The following values are all machine-learning estimates of the named functional's results, rather than calculations or measurements. Some random noise has been added.

If you need the defect-pair binding energy (all species neutral, positive for attraction) for vanadium at an interstitial site with the Mo-on-Zn substitution as its nearest neighbour in zinc-blende ZnS, estimated HSE06 gives about 2.9 eV.
The predicted defect-defect binding energy for the nearest-neighbour pair of In occupying one Si site and one Ti atom in an interstitial position in 3C-SiC (remark: all defects neutral), using estimated HSE06, is 2.80 eV.
The binding energy (neutral pair relative to its separate neutral parts, positive if bound) obtained with estimated HSE06 for a single Mn interstitial immediately neighbouring an interstitial C atom in Y2O3 (Ia-3) is 5.0 eV.
Within the estimated HSE06 approximation, the complex binding energy (sum of the two neutral formation energies minus that of the neutral pair) for the nearest-neighbour pair of the B interstitial and Sn on the W sublattice in bulk 2H-WS2 takes the value 2.5 eV.
The defect-pair binding energy for an empty O lattice site directly beside In substituting for Zr in Hf0.5Zr0.5O2 in hafnia's polar orthorhombic form, with Hf and Zr in alternate (001) planes (remark: all defects neutral), according to estimated HSE06, is 3.9 eV.
The estimated HSE06 neutral complex binding energy for a vacancy left by a missing Zn atom with Au at a site normally held by Zn as its nearest neighbour in ZnSe is -0.22 eV.
In this work, the binding energy for a defect pair in rock-salt MgO with Bi at a site normally held by O next to the vanadium interstitial (remark: all defects neutral) at the estimated HSE06 level is 6.5 eV.
System: the first-neighbour pair formed by Na substituting for N and Re occupying one Si site in Si2N2O (Cmc21); functional: estimated HSE06; binding energy (drop in energy from two distant neutral defects to one neutral pair): 2.1 eV.
The estimated HSE06 value of the defect-pair binding energy (all species neutral, positive for attraction) for the 1NN complex of the Mg-on-Zr substitution with interstitial Mn in ZrO2 is about 5.56 eV.
Method: estimated HSE06; property: neutral complex binding energy; structure: SiO2 (P3221) with Te occupying one O site sitting right next to F occupying one O site; value: -0.1 eV.
Going by estimated HSE06, the pair binding strength (energy by which the neutral pair lies below its separate neutral constituents) for a pair of adjacent defects in zinc-blende ZnTe comprising the Nb_i defect and interstitial Au should be 1.1 eV.
Estimated HSE06 predicts the defect-defect binding energy for a single Hf interstitial immediately neighbouring the Ag-on-Ga substitution in wurtzite GaN (remark: all defects neutral) to be 5.6 eV.
The estimated HSE06 value of the defect-defect binding energy for Cu2O (Pn-3m) containing a vacancy left by a missing O atom and one Mo atom in place of a host Cu atom as nearest neighbours (remark: all defects neutral) is 0.8 eV.
Method: estimated HSE06; property: defect-defect binding energy; structure: a single Sc interstitial next to C substituting for As in zinc-blende BAs (remark: all defects neutral); value: about 2.34 eV.
For In occupying one W site in the first coordination shell of interstitial Cu in WSe2 (P63/mmc) (remark: all defects neutral), the pairwise binding energy at the estimated HSE06 level of theory is 1.5 eV.
What does estimated HSE06 give for the defect binding energy (pair and separate parts all uncharged, positive means bound) of orthorhombic Si2N2O containing the Mn interstitial and one As atom in place of a host O atom as nearest neighbours? 4.4 eV.
For the neutral complex binding energy for a complex of an extra Sc atom between lattice sites and a single B interstitial at nearest-neighbour separation in bulk hexagonal BN, the estimated HSE06 value is 3.1 eV.
